Estimated by a model fitted to DFT

Al-ended 312 MAX-structured Ti3AlC2(0001) with a TiN(001) overlayer
functional: ML-estimated r2SCAN+rVV10
remark: this method has passed no lab check, and failed one on pairs that react
work of separation: 1.43 J/m²

SiO2(101) [P4_12_12] deposited on ZnTe(111)A [F-43m]
functional: ML-estimated r2SCAN+rVV10
work of separation: 1.3 J/m²

Fd-3m Si(110) on Pnma Ca3SiO(001)
functional: ML-estimated r2SCAN+rVV10
work of separation: 1.96 J/m²

I4/mmm La2BiO2(103) on P63/mmc Mg(0001)
functional: ML-estimated r2SCAN+rVV10
work of separation: 0.9 J/m²

P21/m TiS3(10-1) on Fd-3m Ge(111)
functional: ML-estimated r2SCAN+rVV10
work of separation: 0.92 J/m²

rutile-structured SnO2(110) with a NiAl(110) overlayer
functional: ML-estimated r2SCAN+rVV10
remark: this method failed a lab check: a work of adhesion's change between two substrates
work of separation: 1.76 J/m²

Fm-3m Rb2Se(111) on P42/ncm AuBr(001)
functional: ML-estimated r2SCAN+rVV10
work of separation: 0.24 J/m²

HfH2(112) [I4/mmm] deposited on PtCoO2(0001) [R-3m]
functional: ML-estimated r2SCAN+rVV10
work of separation: 4.92 J/m²

RbAu(110) [Pm-3m] deposited on BP(110) [F-43m]
functional: ML-estimated r2SCAN+rVV10
work of separation: 0.89 J/m²

Sn-ended orthorhombic perovskite-structured CaSnO3(010) with an AgMg(110) overlayer
functional: ML-estimated r2SCAN+rVV10
remark: this method failed a lab check: a work of adhesion's change between two substrates
work of separation: 2.08 J/m²

In(101) [I4/mmm] deposited on TaTe4(100) [P4/mcc]
functional: ML-estimated r2SCAN+rVV10
work of separation: 0.58 J/m²

CuAu3(111) [Pm-3m] deposited on Er(0001) [P6_3/mmc]
functional: ML-estimated r2SCAN+rVV10
work of separation: 3.44 J/m²

Fm-3m HfB12(100) on Pm-3m LaAlO3(100)
functional: ML-estimated r2SCAN+rVV10
remark: this method failed a lab check: work of separation
work of separation: 2.36 J/m²

Mo3Ga(110) [Pm-3n] deposited on ZrIr3(110) [Pm-3m]
functional: ML-estimated r2SCAN+rVV10
work of separation: 6.35 J/m²

NaYS2(10-14) [R-3m] deposited on TlCl(110) [Pm-3m]
functional: ML-estimated r2SCAN+rVV10
work of separation: 0.6 J/m²

ZrB12(100) [Fm-3m] deposited on LaTe(100) [Fm-3m]
functional: ML-estimated r2SCAN+rVV10
work of separation: 1.92 J/m²

Nb3Al2C(100) [P4_132] deposited on NbP(001) [I4_1md]
functional: ML-estimated r2SCAN+rVV10
work of separation: 4.12 J/m²

PtSi(011) [Pnma] deposited on Pd(111) [Fm-3m]
functional: ML-estimated r2SCAN+rVV10
work of separation: 3.7 J/m²

P213 PtAl(110) on Fm-3m Au(111)
functional: ML-estimated r2SCAN+rVV10
work of separation: 2.63 J/m²

PdSb2(100) [Pa-3] deposited on YPd3(100) [Pm-3m]
functional: ML-estimated r2SCAN+rVV10
work of separation: 2.56 J/m²

Fm-3m HfN(100) on Pa-3 PdSb2(110)
functional: ML-estimated r2SCAN+rVV10
work of separation: 1.96 J/m²

Li2Te(111) [Fm-3m] deposited on NaYS2(0001) [R-3m]
functional: ML-estimated r2SCAN+rVV10
work of separation: 0.68 J/m²

Ru7B3(10-10) [P6_3mc] deposited on BeSiN2(010) [Pna2_1]
functional: ML-estimated r2SCAN+rVV10
remark: this method failed a lab check: work of separation
work of separation: 2.8 J/m²

Co(100) [Fm-3m] deposited on Mo3Ga(111) [Pm-3n]
functional: ML-estimated r2SCAN+rVV10
work of separation: 4.31 J/m²